Among its properties, I4mm PtCaP3 has an ML-estimated θ_D of 323 K.
Among its properties, Ni2NbGe2 has an ML-estimated θ_D of 431 K.
Among its properties, Ti1.9Ni2Sn1.1 has an ML-estimated θ_D of 388 K.
Among its properties, CoOsVB has an ML-estimated θ_D of 396 K.
Among its properties, Ba2PrZn4S8 has an ML-estimated θ_D of 278 K.
Among its properties, I4/mmm Ni2SrSb2 has an ML-estimated θ_D of 262 K.
Among its properties, Zn13Si has an ML-estimated θ_D of 345 K.
Among its properties, La3Ni2B1.6Al0.4C2.9 has an ML-estimated θ_D of 346 K.
Among its properties, Zr3.95H0.05Sr2O has an ML-estimated θ_D of 315 K.